A fitted model's guesses for possibly hypothetical materials (not first-principles results):

With ML-DFT-r2SCAN, we obtain for Mn3Pd6Sn (No. 12) an E_form of -0.49 eV atom⁻¹.
Calculations on Ra2CoMoO6 (Fm-3m) with ML-PBEsol+U (remark: without LO-TO splitting) yield a highest phonon wavenumber at q = 0 (without LO–TO splitting) of 743 cm-1.
Calculations on an In0.0625Al0.9375As0.0625P0.9375/ZnSeTe (Te content 6.25%) heterostructure on GaAs(001) with ML-HSE06+SOC (remark: this method failed a lab check) yield a valence band discontinuity ΔEv (positive if higher in In0.0625Al0.9375As0.0625P0.9375) of -0.01 eV.
With ML-DFT-r2SCAN, we obtain for Hf3Zr9Fe14Ni8Ir2 (No. 123) a Drude plasma frequency of 2.69 eV.
Calculations on the ScNiS4 bilayer with ML-r²SCAN+rVV10 (remark: this method failed a lab check) yield a work of separation W_sep of 0.405 J/m^2.
Calculations on YMgAgAu (No. 216) with ML-DFT-r2SCAN yield a Drude plasma frequency of 6.03 eV.
With an ML model of a dielectric-dependent hybrid+SOC, we obtain for a LaAl0.5In0.5O3/YInO3 heterostructure on YInO3(001) (remark: this method failed a lab check) a valence band discontinuity ΔEv (positive if higher in LaAl0.5In0.5O3) of -0.20 eV.
Calculations on amorphous 49.2Y2O3-25.8ZrO2-12.1Nb2O5-12.9TiO2 (mol%) with ML-r²SCAN+rVV10 (remark: a learned potential made the glass) yield a formation energy E_f of -3.66 eV atom⁻¹.
Calculations on Ca2MgWO6 (P-1) (at 300 K) with ML-DFT-r2SCAN yield a lattice thermal conductivity without isotope scattering of 4.0 W m-1 K-1.
Calculations on amorphous 48.6GeO2-31.4MgO-8.1Al2O3-11.9SnO2 (mol%) with ML-r²SCAN+rVV10 (remark: a learned potential made the glass) yield a mass density of 4.28 g cm⁻³.
Calculations on the (100) surface of Mn3Zn6CuIr2Au12 (P4/mmm) with ML-r²SCAN+rVV10 yield an E_surf of 1.54 J/m^2.
With ML-DFT-r2SCAN, we obtain for Y3Mg2ScAg12 (No. 1) an E_form of -0.22 eV atom⁻¹.